## F-43m AlP(110) on F-43m ZnTe(100)
ML-r2SCAN+rVV10 results
remark: this method failed a lab check
work per unit area to separate the interface into two free surfaces: 0.63 J m⁻²

## AgCd$_2$InSe$_4$ [Cm]
ML-HSE06 with spin-orbit coupling where it matters, over all directions results
average electron effective mass: 0.096 m_0

## Cs$_2$RhAs [Cmcm]
ML-r2SCAN+rVV10 results
average electron effective mass: 0.74 m_0

## Be$_2$YRuO$_6$ [P2$_1$/c]
ML-r2SCAN and HSE06 results
static dielectric constant κ: 18.7

## MgMo$_2$O$_4$ [Fd$\bar{3}$m], neutral molybdenum vacancy (VMo), μ_Mo at the Mo-rich limit
ML-r2SCAN+U results
E$_{form}$: 2.91 eV

## Hf2InBi3 [P-4m2], (001) surface
an ML model of the study of adsorption in HSE06+D4 (starting from r2SCAN's structures) results
adsorption energy of oxygen from HSE06 with the D4 dispersion correction: -0.73 eV

## Cs$_7$PrTl$_3$Pd$_{14}$ [F$\bar{4}$3m]
ML-DFT-r2SCAN results
remark: 4f levels left out
estimated bandgap energy: 0.00 eV

## amorphous 79HfO$_2$–13SrO–8ZrO$_2$ (mol%)
ML-r2SCAN+rVV10 results
remark: a learned potential made the glass
Young's modulus E: 130 GPa

## Mg2La on GaAs(110)
ML-r2SCAN with HSE06 band edges results
remark: this method failed a lab check
φ$_{Bn}$: 0.53 eV

## InHSe [P-6m2]
ML-DFT-HSE06 results
estimated bandgap energy: 1.61 eV

## amorphous In34Zn31Sn26Hf9 oxide
ML-r2SCAN+rVV10 results
remark: a learned potential made the glass
ρ: 6.80 g/cm³

## Sr$_6$Sn$_2$Si [P$\bar{6}$2m]
ML-DFT-r2SCAN results
free-carrier plasma frequency: 0.60 eV

## Li$_2$BaSiTe$_4$ [I$\bar{4}$2m]
ML-r2SCAN, without spin-orbit coupling, over all directions results
average electron effective mass: 0.34 m_0

## TlCrAgPSe$_4$ [Pnma]
ML-r2SCAN and r2SCAN+rVV10 results
high-frequency relative permittivity: 9.6

## ScHf$_4$N$_4$(001) slab [I4/m]
ML-DFT-r2SCAN results
work function φ: 2.70 eV

## InCr$_2$Se$_4$(100) slab [Fd$\bar{3}$m]
ML-r2SCAN+D4 results
surface energy σ: 0.52 J m⁻²